A machine-learned model estimated all of the following values to approximate the stated functional; they are not calculations or measurements. Some random noise has been added.

Note that the estimated r2SCAN+rVV10 work of adhesion (energy per area to part the interface into relaxed surfaces, leaving the impurity where the energy is lower) for Sn(100) on LaGaO3(120) (orthorhombic perovskite structure) with 1.3e15 S atoms per square centimetre trapped beneath the film (remark: this method failed a lab check: a work of adhesion's change between two substrates) is 0.43 J m-2.
We consider the Cd(0001)/Al-terminated AlB2(0001) (aluminium diboride structure) stack with 1/4 ML of H between the layers (remark: not checked against measurements), for which the estimated r²SCAN relaxed adhesion energy (work per area to split the interface, minimized over which surface keeps the impurity) is about 0.52 J m-2.
The binding energy (positive if they attract) (between neutral defects) obtained with estimated HSE for a Cu_i-V_O pair in ZrSiO4 (I4_1/amd, no. 141) is 3.0 eV.
Our estimated HSE estimate of the binding energy (positive if they attract) (between neutral defects) for a complex of a substitutional Al impurity at the Ge site and a substitutional Mn impurity at the Ge site in zinc-blende Si₀.₅Ge₀.₅ (F4̄3m, cubic, ordered alloy) is 0.4 eV.
Density functional theory with estimated r²SCAN puts the best-site segregation energy for substitutional Mg at the interface of Si(001) with an overlayer of YPb2 (remark: an idealized interface) at about -2.3 eV.
System: Sr(001) in contact with Zr-terminated ZrB2(0001) (aluminium diboride structure) across an interface containing 1.50 ML of S (remark: this method has passed no lab check, and failed one on pairs that react); functional: estimated r2SCAN+rVV10; interfacial work of separation: 0.7 J m-2.
Using estimated r²SCAN, we find that the relaxed work of adhesion for a film of RuAl(110) on CaF2(110) (fluorite structure) with 0.17 ML of N at the interface (remark: not checked against measurements) is about 0.63 J m-2.
Checked the estimated HSE complex binding energy (> 0 is attractive) for neutral defects for iron substituting for germanium adjacent to the gold interstitial in zinc-blende SiGe (ordered alloy phase) and got 1.4 eV.
